Surrogate-model predictions for known or invented materials (not first-principles results):

Compound & Symmetry & Functional & Result \\
\hline
Al2Te4O11 & P21 & ML-r2SCAN meta-GGA & electronic permittivity 3.95 \\
Na2PdH4 & Aea2 & ML-r2SCAN meta-GGA & electronic permittivity 3.57 \\
Mg2ZnSb2 & P21/m & ML-r2SCAN meta-GGA & electronic permittivity by r2SCAN 14.7 \\
C12H10Cl2HgN2O4 & P-1 & ML-r2SCAN and r2SCAN+rVV10 & electronic permittivity 3.23 \\
Ga$_2$GeS & #122 & ML-r2SCAN and r2SCAN+rVV10 & electronic permittivity 11.1 \\
PbScCuS$_3$ & #141 & ML-HSE06 hybrid DFT & electronic permittivity 9.0 \\
CaBeSi$_2$C$_3$ & #194 & ML-r2SCAN meta-GGA & electronic permittivity 7.90 \\
LaBiAl$_2$O$_6$ & #36 & ML-r2SCAN meta-GGA & electronic permittivity 4.83 \\